## Li8Ti4O11 (P1)
ML-DFT-HSE06 results
estimated E_gap: 1.45 eV

## ThNiGe2 (Cmcm)
ML-DFT-r2SCAN results
bulk modulus: 123 GPa

## Mg2Ag8Ga (C2/m), neutral Mg vacancy, Mg-rich
ML-DFT-r2SCAN results
ΔEf: 1.27 eV

## amorphous Ge23Ga8Te41Se28
ML-DFT-r2SCAN results
remark: a learned potential made the glass
low-frequency dielectric constant: 18.4